Predictions of a model fitted to DFT for real and hypothetical materials (not calculations):

With ML-r2SCAN+rVV10, we obtain for amorphous H78Sb22 at 2.189 g/cm³ (remark: a learned potential made the glass; the potential biases the coordination) a mean coordination of 4.3. With ML-r2SCAN+rVV10, we obtain for Ni–Pt–H glass (58 at.% Ni, 34 at.% Pt and 8 at.% H, 1.639 g/cc) (remark: a learned potential made the glass; the potential biases the coordination) a mean coordination of 9.5. With ML-r2SCAN+rVV10, we obtain for Ge–Sb–Se–S glass (26 at.% Ge, 13 at.% Sb, 47 at.% Se and 14 at.% S) (remark: a learned potential made the glass) a mean coordination of 2.7. With ML-r2SCAN, we obtain for glassy Hf–Co–Mo–Nb (66 at.% Hf, 19 at.% Co, 9 at.% Mo and 6 at.% Nb) (remark: a learned potential made the glass) a mean coordination of 12.4. With ML-r2SCAN+rVV10, we obtain for Ta–Te–S glass (37 at.% Ta, 18 at.% Te and 45 at.% S) (remark: a learned potential made the glass) a mean coordination of 5.7. Calculations on Ga–Te glass (27 at.% Ga and 73 at.% Te) with ML-r2SCAN+rVV10 (remark: a learned potential made the glass) yield a mean coordination of 2.9. With ML-r2SCAN+rVV10, we obtain for amorphous Si39As61 (remark: a learned potential made the glass) a mean coordination of 3.4. With ML-r2SCAN+rVV10, we obtain for Si–Sb–Se–S glass (12 at.% Si, 16 at.% Sb, 67 at.% Se and 5 at.% S) (remark: a learned potential made the glass) a mean coordination of 2.4. With ML-r2SCAN, we obtain for glassy Ti–Nb–P (63 at.% Ti, 17 at.% Nb and 20 at.% P) (remark: a learned potential made the glass) a mean coordination of 12.0. Calculations on glassy Co–B–P (77 at.% Co, 12 at.% B and 11 at.% P) with ML-r2SCAN (remark: a learned potential made the glass) yield a mean coordination of 12.0. With ML-r2SCAN+rVV10, we obtain for Sb–Te–Se–S glass (16 at.% Sb, 15 at.% Te, 63 at.% Se and 6 at.% S) (remark: a learned potential made the glass) a mean coordination of 2.3. With ML-r2SCAN+rVV10, we obtain for Ga–Ge–As–Se glass (28 at.% Ga, 33 at.% Ge, 25 at.% As and 14 at.% Se) (remark: a learned potential made the glass) a mean coordination of 3.8. With ML-r2SCAN, we obtain for glassy Fe–Ga–B (70 at.% Fe, 7 at.% Ga and 23 at.% B) (remark: a learned potential made the glass) a mean coordination of 12.0. Calculations on amorphous Co58Nb16Ta26 with ML-r2SCAN (remark: a learned potential made the glass) yield a mean coordination of 12.5. Calculations on Sn–Ge–Si–Te glass (6 at.% Sn, 17 at.% Ge, 19 at.% Si and 58 at.% Te) with ML-r2SCAN+rVV10 (remark: a learned potential made the glass) yield a mean coordination of 2.8. With ML-r2SCAN, we obtain for amorphous Co38Fe37Y25 (remark: a learned potential made the glass) a mean coordination of 12.0. With ML-r2SCAN, we obtain for glassy La–Ti–P (67 at.% La, 9 at.% Ti and 24 at.% P) (remark: a learned potential made the glass) a mean coordination of 10.7. With ML-r2SCAN+rVV10, we obtain for Ge–Te–Se–S glass (29 at.% Ge, 29 at.% Te, 15 at.% Se and 27 at.% S) (remark: a learned potential made the glass) a mean coordination of 2.6. Calculations on Ge–As–Te glass (38 at.% Ge, 20 at.% As and 42 at.% Te) with ML-r2SCAN+rVV10 (remark: a learned potential made the glass) yield a mean coordination of 3.0. With ML-r2SCAN+rVV10, we obtain for Si–As–Se glass (45 at.% Si, 33 at.% As and 22 at.% Se) (remark: a learned potential made the glass) a mean coordination of 3.2. Calculations on Ge–Sb–Se–S glass (30 at.% Ge, 21 at.% Sb, 14 at.% Se and 35 at.% S) with ML-r2SCAN+rVV10 (remark: a learned potential made the glass) yield a mean coordination of 2.8. With ML-r2SCAN, we obtain for glassy W–Al–Ni–Fe (52 at.% W, 20 at.% Al, 15 at.% Ni and 13 at.% Fe) (remark: a learned potential made the glass) a mean coordination of 12.5. With ML-r2SCAN, we obtain for amorphous Zr59Mo30Ni11 (remark: a learned potential made the glass) a mean coordination of 12.6. Calculations on Fe–Si–H glass (32 at.% Fe, 39 at.% Si and 29 at.% H, 1.987 g/cc) with ML-r2SCAN+rVV10 (remark: a learned potential made the glass; the potential biases the coordination) yield a mean coordination of 5.8. With ML-r2SCAN, we obtain for glassy Fe–Ta–B–C (62 at.% Fe, 3 at.% Ta, 29 at.% B and 6 at.% C) (remark: a learned potential made the glass) a mean coordination of 11.5. With ML-r2SCAN, we obtain for glassy Co–Ti–B (77 at.% Co, 17 at.% Ti and 6 at.% B) (remark: a learned potential made the glass) a mean coordination of 12.4. Calculations on Nb–Sb–Te–Se glass (20 at.% Nb, 37 at.% Sb, 28 at.% Te and 15 at.% Se) with ML-r2SCAN+rVV10 (remark: a learned potential made the glass) yield a mean coordination of 4.1. With ML-r2SCAN+rVV10, we obtain for Ge–Te–S glass (16 at.% Ge, 79 at.% Te and 5 at.% S) (remark: a learned potential made the glass) a mean coordination of 2.4. Calculations on glassy Pd–Ir–Ca (61 at.% Pd, 25 at.% Ir and 14 at.% Ca) with ML-r2SCAN (remark: a learned potential made the glass) yield a mean coordination of 11.3. With ML-r2SCAN+rVV10, we obtain for P–H glass (94 at.% P and 6 at.% H, 2.188 g/cc) (remark: a learned potential made the glass; the potential biases the coordination) a mean coordination of 3.5. Calculations on glassy Ti–Bi–B (75 at.% Ti, 21 at.% Bi and 4 at.% B) with ML-r2SCAN (remark: a learned potential made the glass) yield a mean coordination of 11.2. With ML-r2SCAN, we obtain for glassy W–Fe–B (69 at.% W, 26 at.% Fe and 5 at.% B) (remark: a learned potential made the glass) a mean coordination of 12.6.